Machine-learning estimates, not calculations

crystal, symmetry, case, method, remark, result
wurtzite GaN, P63mc, Li on Ga's site next to interstitial Fe, ML-HSE06, shallow levels aren't counted, acceptor level (0/−) above E_v 2.08 eV
Sc2O3, Ia-3, "C migration by the vacancy mechanism, bixbyite, on O's site, paired with a vacancy of O, charge +2", ML-estimated r2SCAN, -, migration barrier 1.82 eV
β-trisilicon tetranitride, P63/m, Sr_Si–In_Si pair, estimated HSE06, -, binding energy of the complex (> 0 is attractive) for In_Si⁻ + Sr_Si⁰ → (In_Si-Sr_Si)⁻ 0.4 eV
GaP, F-43m, "Ca migration by the interstitial mechanism, zinc-blende, charge +2", estimated HSE06, -, migration barrier 1.47 eV